Crystal & Theory & Remark & Static dielectric constant \\
\hline
amorphous N₀.₃₉Sr₀.₃₈C₀.₁₅H₀.₀₈ (density 2.283 g/cm³) & ML-r²SCAN & a learned potential made the glass & 13.7 \\
amorphous Si₀.₈₈Sc₀.₁₂Ox & ML-r²SCAN & a learned potential made the glass & 4.61 \\
amorphous Ga66Sn26Ti8 oxide & ML-r²SCAN & a learned potential made the glass & 13.1 \\
amorphous B71Si17La12 oxynitride with 50% N & ML-r²SCAN & a learned potential made the glass & 7.5 \\
amorphous Hf52Ta36B12 oxide & ML-r²SCAN & a learned potential made the glass & 16.8 \\
amorphous Al60Ga21La10Nb9 oxide & ML-r²SCAN & a learned potential made the glass & 12.1 \\
amorphous Al49N39Zr12 oxide & ML-r²SCAN & a learned potential made the glass & 9.2 \\
W43N44H13 glass (ρ = 2.403 g/cm³) & ML-r²SCAN & a learned potential made the glass & 15.2 \\